| compound | symmetry | case | method | result |
|---|---|---|---|---|
| RbTiSe2 | C2/c | (100) surface | ML-r²SCAN | r²SCAN adsorption energy of OOH 2.92 eV |
| Cs2Mn3Te4 (cesium manganese telluride) | No. 72 | (010) face | ML-RPBE | RPBE-calculated adsorption energy E_ads for OH 0.64 eV |
| Zr-Al compound Zr3Al | No. 86 | (210) face | an ML model of the study of adsorption in HSE06+D4 (starting from r²SCAN's structures) | N adsorption energy (HSE06+D4) -3.30 eV |
| Zn3MoO6 | R3 | (02-21) surface | an ML model of the study of adsorption in HSE06 (starting from r²SCAN's structures) | hybrid-DFT (HSE06) adsorption energy for *O 3.02 eV |
| Sc-Cu-Ir compound ScCu4Ir2 | No. 136 | (211) face | ML-RPBE | energy of hydrogen adsorption with the revised Perdew–Burke–Ernzerhof (RPBE) functional -0.52 eV |
| Zr-Ru-Ga compound Zr2RuGa | No. 225 | (110) face | ML-RPBE | energy of hydrogen adsorption with the revised Perdew–Burke–Ernzerhof (RPBE) functional -0.78 eV |
| Mg4CuN2 | Cmcm | (130) surface | ML-BEEF-vdW, on RPBE's structures | ΔE_ads of H* (DFT, BEEF-vdW) -0.64 eV |
| Hf4ZrN4 (hafnium zirconium nitride) | No. 87 | (100) face | ML-r²SCAN | O adsorption energy (r2SCAN) -3.22 eV |
| cubic double perovskite MoCaBa2O6(111) slab | - | - | ML-RPBE | RPBE-calculated adsorption energy E_ads for CO -0.88 eV |
| NiAu3B3 (nickel gold boride) | No. 148 | (21-31) face | ML-r²SCAN | H adsorption energy (r2SCAN) -0.48 eV |
| Sr3AlN3 (strontium aluminum nitride) | No. 14 | (112) face | an ML model of the study of adsorption in HSE06 (starting from r²SCAN+rVV10's structures) | hybrid-DFT (HSE06) adsorption energy for *O -0.07 eV |
| TaNbSb (tantalum niobium antimonide) | No. 129 | (113) face | ML-RPBE | energy of hydrogen adsorption with the revised Perdew–Burke–Ernzerhof (RPBE) functional -0.79 eV |
| Ti5Cd2C3 | R-3m | (0001) surface | an ML model of the study of adsorption in HSE06+D4 (starting from r²SCAN's structures) | O adsorption energy (HSE06+D4) -3.55 eV |
| ordered Ge0.75Si0.25O2(10-11) slab | No. 152 | - | an ML model of the study of adsorption in HSE06+D4 (starting from r²SCAN's structures) | HSE06-D4 adsorption energy of CO -0.90 eV |
| MnSi3P3(110) slab | No. 4 | - | ML-RPBE | energy of oxygen adsorption with the revised Perdew–Burke–Ernzerhof (RPBE) functional -0.51 eV |
| Mg-Rh compound MgRh3 | No. 221 | (111) face | an ML model of the study of adsorption in HSE06+D4 (starting from r²SCAN's structures) | H adsorption energy (HSE06+D4) -0.91 eV |